Surrogate-model predictions

compound & symmetry & case & theory & remark & result \\
\hline
hafnon, HfSiO4 & - & Sn on Hf's site next to a vacancy of O & ML-predicted HSE06 & - & binding energy for E_F pinned at mid-gap 1.28 eV \\
zinc-blende CdTe & - & B on Cd's site next to Mg on Cd's site & ML-predicted HSE06 & - & equilibrium binding energy at mid-gap 0.08 eV \\
monoclinic ZrO2 & P21/c & Ba occupying one Zr site next to one Hf atom in place of a host Zr atom & ML-estimated HSE06 & shallow levels aren't counted & thermodynamic +2/+1 level above the valence band 0.28 eV \\
LiTaO3 & R3c & mobile interstitial Zr carrying total charge +4, rhombohedral & estimated r2SCAN & - & migration energy 2.54 eV \\
zinc-blende GaP & - & Y_i, q = +3 & ML-predicted HSE06 & - & migration barrier 1.83 eV \\
InGaZnO4 & P2/m & O_Zn substitution beside Ba substituting for In, an ordered alloy & ML-HSE06 & - & pair binding energy at total charge 0 1.25 eV \\
diamond-cubic Ge & - & P on Ge's site next to interstitial Ni & ML-estimated HSE06 & - & binding energy (positive if they attract) (between neutral defects) 0.02 eV \\
ZrSiO4 & I41/amd & interstitial Ge diffusion, zircon-type, charge 0 & ML-predicted r2SCAN & - & long-range migration barrier 0.38 eV \\
3C-SiC & - & Nb substituting for Si paired with substitutional O on the Si sublattice & ML-HSE06 & shallow levels aren't counted & ε(+2/+1) − E_V 0.48 eV \\
α-quartz SiO2 & - & Si vacancy beside Sc replacing a Si atom & ML-HSE06 & shallow levels aren't counted & ε(-3/-5) above the valence band maximum 6.27 eV \\
zinc-blende ZnS & F-43m & complex of the O-on-S substitution and Ta at a site normally held by Zn at nearest-neighbour separation & ML-HSE06 & - & binding energy (positive if they attract) (between neutral defects) 0.37 eV \\
quartz-type GeO2 & - & S on O's site next to interstitial Li & estimated HSE06 & - & reaction energy gain for S_O(+1) + Li_i(+1) → S_O–Li_i(+2) -0.57 eV \\
Hf0.5Zr0.5O2 in hafnia's polar orthorhombic form, with Hf and Zr in alternate (001) planes & - & Sr occupying one Hf site next to a single Lu atom replacing Hf & ML-predicted HSE06 & - & binding energy of the neutral pair 0.48 eV \\
β-Si3N4 & - & B on the Si sublattice and the Fe_i defect on neighbouring sites & estimated HSE06 & - & charge-conserving binding energy for B_Si(0) + Fe_i(+1) → B_Si–Fe_i(+1) 2.07 eV \\
Si2N2O & Cmc21 & Cu on Si's site next to Se on N's site & ML-HSE06 & - & pair binding energy for a Fermi level at the valence band's top 1.31 eV \\
β-Ga2O3 & - & Y substituting for Ga and the Ga vacancy side by side & ML-HSE06 & - & binding energy associated with Y_Ga(0) + v_Ga(-1) → Y_Ga–v_Ga(-1) 0.43 eV \\
θ-Al2O3 & C2/m & tungsten on the aluminum site paired with interstitial carbon & ML-predicted HSE06 & - & energy released by the reaction W_Al(0) + C_i(0) → W_Al–C_i(0) 1.89 eV \\
hexagonal La2O3 & P-3m1 & C atom occupying an O site paired with N in place of one O atom & ML-estimated HSE06 & - & reaction energy gain for C_O(0) + N_O(-1) → C_O–N_O(-1) 0.95 eV \\
ZnSe & F-43m & Ga(i), q = +3, zinc-blende & estimated r2SCAN & - & migration energy 1.02 eV \\
wurtzite ZnO & P63mc & 1NN complex of S occupying one O site with the Al-on-Zn substitution & ML-predicted HSE06 & - & binding energy (positive if they attract) (between neutral defects) -0.33 eV \\
alpha-GaN & - & 1NN complex of the B-on-Ga substitution with K substituting for Ga & estimated HSE06 & - & association energy for B_Ga(0) + K_Ga(0) → B_Ga–K_Ga(0) 1.22 eV \\
wurtzite AlN & P63mc & P_N-Ti_Al pair & ML-HSE06 & - & E_B (neutral) 0.39 eV \\
zinc-blende GaAs & - & Cd on the Ga site next to Ga in place of one As atom & ML-predicted HSE06 & - & pair binding energy for a Fermi level at mid-gap 0.33 eV \\
diamond (C) & - & Mg_C-N_i complex & surrogate HSE06 & - & charge-conserving binding energy for Mg_C(+1) + N_i(+1) → Mg_C–N_i(+2) 3.76 eV \\
rutile SnO2 & - & Mn_Sn bound to a nearest-neighbour Sn vacancy with charge -4 & ML-estimated HSE06 & - & migration barrier 2.71 eV \\
rhombohedral perovskite LaAlO3 & - & Cd in place of one Al atom paired with an In atom occupying a La site & estimated HSE06 & shallow levels aren't counted & 0/-1 level relative to the VBM 0.77 eV \\
bixbyite In2O3 & - & extra, interstitial Co atom beside a Be atom at an interstitial site & ML-HSE06 & - & pair binding energy at total charge +1 -0.23 eV \\
ZnTe & F-43m & Mg_int with charge +2, zinc-blende & ML-predicted r2SCAN & - & long-range migration barrier 0.72 eV \\
monoclinic HfO2 & P21/c & nearest-neighbor pair of a N_i interstitial and an extra, interstitial Cu atom & ML-HSE06 & shallow levels aren't counted & ε(0/-2) − E_V 3.47 eV \\
bulk hexagonal BN & - & one P atom in place of a host B atom adjacent to Hf on the B sublattice & ML-predicted HSE06 & shallow levels aren't counted & thermodynamic charge transition level (0/-1) from the valence band 4.22 eV \\
zinc-blende InP & - & F replacing a P atom next to Fe on the In site & estimated HSE06 & - & binding energy of the pair in charge state -1 0.58 eV \\
anatase (TiO2) & - & complex of a single Si atom replacing O and F on the O sublattice at nearest-neighbour separation & ML-estimated HSE06 & - & E_B (neutral) 0.81 eV \\